Machine-learning estimates, not calculations

estimated r2SCAN run on InP in F-43m, Ru migration by the interstitial mechanism, zinc-blende, charge +4 finished: migration barrier = 1.84 eV
ML-estimated r2SCAN run on TiO2 in I41/amd, Sn migration by the interstitial mechanism, anatase, charge 0 finished: migration barrier = 1.04 eV
ML-predicted r2SCAN run on strontium titanate (SrTiO₃) in I4/mcm, No. 140, tungsten hopping between interstitial positions, tetragonal, charge state +2 finished: migration barrier = 1.92 eV
ML-estimated r2SCAN run on zinc oxide (ZnO) in P6₃mc, No. 186, palladium hopping between interstitial positions, wurtzite, charge state +2 finished: migration barrier = 1.01 eV
estimated r2SCAN run on alumina (Al₂O₃) in R-3c, No. 167, chromium hopping between interstitial positions, corundum, charge state 0 finished: migration barrier = 2.9 eV
estimated r2SCAN run on gallium nitride (GaN) in P6₃mc, No. 186, sulfur hopping between interstitial positions, wurtzite, charge state +2 finished: migration barrier = 1.3 eV
ML-predicted r2SCAN run on boron arsenide (BAs) in F-43m, No. 216, migration of the Ni_B–V_B pair, zinc-blende, charge state +1 finished: migration barrier = 3.35 eV
ML-estimated HSE06 run on silicon carbide (SiC) in P6₃mc, No. 186, iodine hopping between interstitial positions, 4H, charge state -1 finished: migration barrier = 1.44 eV
ML-r2SCAN run on beryllium oxide (BeO) in P6₃mc, No. 186, migration of the Zr_Be–V_Be pair, wurtzite, charge state 0 finished: migration barrier = 2.45 eV
ML-estimated HSE06 run on hafnium silicate (HfSiO₄) in I4₁/amd, No. 141, phosphorus hopping between interstitial positions, zircon-type, charge state +1 finished: migration barrier = 0.98 eV
ML-estimated HSE06 run on germanium (Ge) in Fd-3m, No. 227, manganese hopping between interstitial positions, diamond-cubic, charge state +1 finished: migration barrier = 0.41 eV
ML-HSE06 run on cadmium telluride (CdTe) in F-43m, No. 216, migration of the C_Te–V_Te pair, zinc-blende, charge state 0 finished: migration barrier = 1.7 eV
estimated r2SCAN run on MgO in Fm-3m, Mn migration by the interstitial mechanism, rock-salt, charge +1 finished: migration barrier = 0.43 eV
ML-HSE06 run on GaAs in F-43m, Fe migration by the interstitial mechanism, zinc-blende, charge +2 finished: migration barrier = 0.62 eV
ML-HSE06 run on tin dioxide (SnO₂) in P4₂/mnm, No. 136, vanadium hopping between interstitial positions, rutile, charge state +5 finished: migration barrier = 0.69 eV
ML-predicted HSE06 run on aluminum arsenide (AlAs) in F-43m, No. 216, phosphorus hopping between interstitial positions, zinc-blende, charge state -1 finished: migration barrier = 1.06 eV